Estimates, from a fitted model

For each compound: ML-estimated fundamental gap [electron volts]; ML-estimated bulk modulus [gigapascals]; ML-estimated highest phonon frequency [cm⁻¹]; ML-estimated Young modulus [gigapascals]
Sr₀.₉Ba₀.₁H₂O₂: 5.90 33.5 3932 51
AlAs₀.₆₈P₀.₃₂: 2.16 79 422 113
Cs0.6Tl5.4SeI4: 2.03 15.0 126 18.1
Cd9B2C4Cl8: 2.83 32.1 1376 34.6
CsTe₀.₅Ge₀.₅Br₃: 1.69 13.5 240 18.2
Ba₂ZnS₂F₂: 3.44 57 356 77
Al₀.₉In₀.₁N: 4.96 193 795 286
LaIn2CuSeF5: 2.14 52 433 63